Estimated by a model fitted to DFT

sulvanite-type Cu3TaTe4(100)/ReO3-type ScF3(110) junction by ML-predicted r2SCAN+rVV10 → ideal work of separation 0.34 J/m²
B32 LiGa(111)/tetragonal CoPt(001) junction by ML-predicted r2SCAN+rVV10 → ideal work of separation 3.27 J/m²
Rh(111) on S-ended Ti2SC(0001) (211 MAX structure) by ML-predicted r2SCAN+rVV10 (remark: this method has passed no lab check, and failed one on pairs that react) → ideal work of separation 2.32 J/m²
P4/mmm FePd(001) on P4/mbm Nb3Si2(111) by ML-predicted r2SCAN+rVV10 → ideal work of separation 4.62 J/m²
I4/mmm Ba2PbO4(001) on P4/mmm K2PtCl4(001) by ML-predicted r2SCAN+rVV10 → ideal work of separation 0.39 J/m²
hexagonal Mo2GaC(0001)/tetragonal FePt(001) junction by ML-predicted r2SCAN+rVV10 → ideal work of separation 5.54 J/m²
cubic VN(100)/full-Heusler Co2MnSn(100) junction by ML-predicted r2SCAN+rVV10 → ideal work of separation 4.49 J/m²
R-3m PdCoO2(0001) on I4/mcm Ta2Ni(110) by ML-predicted r2SCAN+rVV10 → ideal work of separation 6.27 J/m²
cubic TiW(111) [bcc (111)]/full-Heusler Co2FeAl(110) junction by ML-predicted r2SCAN+rVV10 → ideal work of separation 3.99 J/m²
cubic ZrO2(110)/tetragonal LaOF(100) junction by ML-predicted r2SCAN+rVV10 → ideal work of separation 1.39 J/m²
B1 NdS(100)/tetragonal Hf3Ge2(110) junction by ML-predicted r2SCAN+rVV10 → ideal work of separation 1.79 J/m²
full-Heusler Co2MnGe(100)/cubic ScAs(100) junction by ML-predicted r2SCAN+rVV10 → ideal work of separation 3.38 J/m²
cubic BeSe(110)/cubic pyrochlore Ca2Ta2O7(110) junction by ML-predicted r2SCAN+rVV10 → ideal work of separation 0.99 J/m²
Pm-3m Pd3Sn(100) on Pm-3m BaSnO3(110) by ML-predicted r2SCAN+rVV10 (remark: this method failed a lab check: work of separation) → ideal work of separation 1.53 J/m²
face-centered cubic Pt(110)/mullite-type Bi2Al4O9(010) junction by ML-predicted r2SCAN+rVV10 (remark: this method failed a lab check: work of separation) → ideal work of separation 1.11 J/m²
hexagonal LaCu2(10-10)/body-centered cubic Na(111) junction by ML-predicted r2SCAN+rVV10 → ideal work of separation 1.35 J/m²
face-centered cubic Au(111)/hexagonal WC(10-10) junction by ML-predicted r2SCAN+rVV10 → ideal work of separation 2.25 J/m²
CsCl-type YAg(111)/hexagonal BaAg5(0001) junction by ML-predicted r2SCAN+rVV10 → ideal work of separation 2.23 J/m²
La(111)/wurtzite-structured ZnO(11−20) interface by ML-predicted r2SCAN+rVV10 (remark: this method failed a lab check: a work of adhesion's change between two substrates) → ideal work of separation 2.28 J/m²
β-DyH2(110)/orthorhombic FeAl6(100) junction by ML-predicted r2SCAN+rVV10 → ideal work of separation 1.74 J/m²
Y(0001)/C49-structured HfSi2(101) interface by ML-predicted r2SCAN+rVV10 (remark: this method has passed no lab check, and failed one on pairs that react) → ideal work of separation 2.93 J/m²
Fm-3m Ni(110) on I4/mcm Ta2Ni(110) by ML-predicted r2SCAN+rVV10 → ideal work of separation 5.39 J/m²
B2 SmRh(111)/cubic Mg2Sn(111) junction by ML-predicted r2SCAN+rVV10 (remark: this method failed a lab check: work of separation) → ideal work of separation 2.43 J/m²
tetragonal Co2B(211)/bct In(001) junction by ML-predicted r2SCAN+rVV10 → ideal work of separation 2.33 J/m²